Ba2 Ge1 Pb1 S8 Sr2 (space group Ama2) was studied in ML-r²SCAN+rVV10 and r²SCAN, where its infrared intensity sum equals 4453 km/mol.
Cr3 O14 S3 Sn2 (space group Fmm2) was studied in ML-r2SCAN, where its cohesive energy Ec equals 4.7 eV atom⁻¹.